Calculated results with some random noise added

formula  symmetry  system  method  remark  result
diamond-cubic silicon  Fd-3m  interstitial Ni diffusion, q = 0  approximate r2SCAN  -  3D migration barrier 0.56 eV
rutile germanium dioxide  P42/mnm  interstitial He diffusion, q = 0  approximate HSE06  -  ΔEm ([0 0 1] direction) 0.2 eV
θ-alumina  C2/m  V_{Al}-mediated Zn_{Al} diffusion, q = -4  approximate r2SCAN  The guest and the vacancy have formal charges of one sign, so they may repel, and be kept together only by the definition  ΔEm ([0 1 0] direction) 2.42 eV
tetragonal strontium titanate  I4/mcm  interstitial C diffusion, q = +4  approximate r2SCAN  -  3D migration barrier 2.13 eV
zircon-type hafnium silicate  I41/amd  interstitial Ge diffusion, q = +4  approximate r2SCAN  r2SCAN's barrier changed by +0.46 eV from the smaller supercell to the larger, so it may not be converged in the cell's size  ΔEm ([0 0 1] direction) 1.28 eV
TiSi2  Fddd  H migration by the interstitial mechanism, C54  approximate r2SCAN  -  ΔEm ([1 1 0] direction) 0.4 eV
hexagonal lanthanum oxide  P-3m1  V_{O}-mediated C_{O} diffusion, q = 0  approximate r2SCAN  -  migration barrier within the (0 0 1) plane 0.84 eV
HfO2  P21/c  H migration by the interstitial mechanism, monoclinic, charge +1  approximate HSE06  -  migration barrier within the (1 0 0) plane 0.31 eV